Output of a DFT surrogate

ML-r²SCAN+rVV10 predicts that rhombohedral GaCaSb2 (R-3m, #166) has a N(EF) including spin-orbit coupling of 0.410 per eV per atom.

ML-r2SCAN predicts that orthorhombic PdCaSi (Imm2, #44) has a stiffness coefficient c66 of 35.5 GPa.